Surrogate-model predictions for possibly hypothetical materials

ML-r2SCAN+U+rVV10 gives K2MgBr4 (P21/c) (remark: without LO-TO splitting) a top zone-centre optical mode of 308 cm^-1. ML-r2SCAN+U predicts that Mg2Ni8GeO20F2 (C2/m, monoclinic) (remark: without LO-TO splitting) has a top zone-centre optical mode of 914 cm^-1. ML-r²SCAN gives LiInPdF6 (C2/c, monoclinic) (remark: without LO-TO splitting) a top zone-centre optical mode of 551 cm^-1. ML-r2SCAN+U gives Sr5Ti2O10 (Fddd) (remark: without LO-TO splitting) a top zone-centre optical mode of 874 cm^-1. ML-r2SCAN+rVV10 predicts that AgPt2SeS2 (C2/m) (remark: without LO-TO splitting) has a top zone-centre optical mode of 373 cm^-1. ML-r²SCAN gives HgBBr4 (P-31m, trigonal) (remark: without LO-TO splitting) a top zone-centre optical mode of 706 cm^-1. ML-r2SCAN+U gives MgAlCrO4 (Imma, orthorhombic) (remark: without LO-TO splitting) a top zone-centre optical mode of 731 cm^-1. ML-r²SCAN predicts that Lu3TaNb2O12 (C2/c, monoclinic) (remark: without LO-TO splitting) has a top zone-centre optical mode of 856 cm^-1. ML-r²SCAN gives Hf4ZnSi8Ge3 (P-4, tetragonal) (remark: without LO-TO splitting) a top zone-centre optical mode of 377 cm^-1. ML-r²SCAN predicts that LiBS2O8 (Pc, monoclinic) (remark: without LO-TO splitting) has a top zone-centre optical mode of 1375 cm^-1. ML-r2SCAN+rVV10 gives Cs3Ge2Se13S16 (P-1, triclinic) (remark: without LO-TO splitting) a top zone-centre optical mode of 449 cm^-1. ML-r²SCAN predicts that Ba2ZrMoW2O12 (I4mm) (remark: without LO-TO splitting) has a top zone-centre optical mode of 849 cm^-1. ML-r²SCAN predicts that FeB2 (iron diboride) (P6/mmm, hexagonal) (remark: without LO-TO splitting) has a top zone-centre optical mode of 899 cm^-1. ML-B3LYP gives NaScTi15O32 (Pmm2) (remark: without LO-TO splitting) a top zone-centre optical mode of 942 cm^-1. ML-r²SCAN gives Nd3FeGaSe7 (P63) (remark: without LO-TO splitting) a top zone-centre optical mode of 274 cm^-1. ML-r²SCAN predicts that Zr4SiTe2S (P4/nmm, tetragonal) (remark: without LO-TO splitting) has a top zone-centre optical mode of 399 cm^-1. ML-r2SCAN+rVV10 predicts that H2RhOCl5 (Cmcm, orthorhombic) (remark: without LO-TO splitting) has a top zone-centre optical mode of 3279 cm^-1. ML-r2SCAN+U predicts that Y2TaSn2Mo3O13 (Imm2) (remark: without LO-TO splitting) has a top zone-centre optical mode of 798 cm^-1. ML-r2SCAN+rVV10 predicts that Ba2HgSe3 (Pnma, orthorhombic) (remark: without LO-TO splitting) has a top zone-centre optical mode of 183 cm^-1. ML-r2SCAN+U+rVV10 predicts that PtVO4 (P-421m) (remark: without LO-TO splitting) has a top zone-centre optical mode of 777 cm^-1. ML-r2SCANh gives Cs4TlHf7Ti4Ta7O42 (P1, triclinic) (remark: without LO-TO splitting) a top zone-centre optical mode of 954 cm^-1. ML-r2SCAN+U predicts that SnV7(BO3)8 (R-3, rhombohedral) (remark: without LO-TO splitting) has a top zone-centre optical mode of 1307 cm^-1. ML-r2SCAN+rVV10 gives MoSe4 (P-1, triclinic) (remark: without LO-TO splitting) a top zone-centre optical mode of 333 cm^-1. ML-r2SCAN+U predicts that CoMnO3 (R3c, rhombohedral) (remark: without LO-TO splitting) has a top zone-centre optical mode of 658 cm^-1.